Machine-learning estimates, not calculations

When I4/m Ti5Se4(100) on F-43m BeS(110) is calculated with ML-r2SCAN+rVV10 (remark: this method failed a lab check: work of separation), the work of separation (WoS) is 0.84 J m-2.

We ran ML-r2SCAN+rVV10 on the Cu2CdSiTe4(110)/SrMg2N2(10-11) interface and found that its work of separation (WoS) is 0.93 J m-2.

When the PtF4(100)/AgLaOS(001) interface is calculated with ML-r2SCAN+rVV10, the work of separation (WoS) is 1.39 J m-2.

We ran ML-r2SCAN+rVV10 on the CoB(110)/Sr2PdO3(001) interface (remark: this method failed a lab check: work of separation) and found that its work of separation (WoS) is 1.37 J m-2.

We ran ML-r2SCAN+rVV10 on the MgTi2O5(001)/Mg2PN3(100) interface and found that its work of separation (WoS) is 1.24 J m-2.

We ran ML-r2SCAN+rVV10 on the Nb4AlC3(0001)/NbPd3(112) interface and found that its work of separation (WoS) is 4.44 J m-2.

We ran ML-r2SCAN+rVV10 on the Ta3AlC2(0001)/6H SiC(0001)A interface (remark: this method failed a lab check: work of separation) and found that its work of separation (WoS) is 5.17 J m-2.

We ran ML-r2SCAN+rVV10 on the Er(10-11)/WC(10-11) interface and found that its work of separation (WoS) is 3.76 J m-2.

We ran ML-r2SCAN+rVV10 on P-6m2 NbN(10-10) on Fm-3m SrF2(111) (remark: this method failed a lab check: work of separation) and found that its work of separation (WoS) is 0.53 J m-2.

We ran ML-r2SCAN+rVV10 on the rhombohedral perovskite-type LaAlO3(11−20)/Ni(001) interface (remark: this method failed a lab check: a work of adhesion's change between two substrates) and found that its interfacial cleavage energy is 1.61 J m-2.

We ran ML-r2SCAN+rVV10 on the LaBO3(011)/Mg2SiO4(100) interface and found that its work of separation (WoS) is 2.01 J m-2.

When C2/m Hf2Te(001) on P63/mmc LiO(11-20) is calculated with ML-r2SCAN+rVV10 (remark: this method failed a lab check: work of separation), the work of separation (WoS) is 2.13 J m-2.

When the Sn(100)/hexagonal Co(10-10) interface is calculated with ML-r2SCAN+rVV10, the work of separation (WoS) is 2.74 J m-2.

When I4/mcm Hf2Ge(101) on I-42d AgGaS2(110) is calculated with ML-r2SCAN+rVV10 (remark: this method failed a lab check: work of separation), the work of separation (WoS) is 1.95 J m-2.

When the TiSe2(0001)/Zr(0001) interface is calculated with ML-r2SCAN+rVV10, the work of separation (WoS) is 2.51 J m-2.

We ran ML-r2SCAN+rVV10 on I4/mmm NbGa3(001) on P63/mmc Ti2GaC(0001) and found that its work of separation (WoS) is 4.36 J m-2.